# A fitted model's guesses for materials that may not exist (not calculations)

Calculations on Ge2B2PdRh (space group Pmma) with ML-DFT-r2SCAN yield a maximum ρλ over the transport axes of 37.3 ×10⁻¹⁶ Ω m².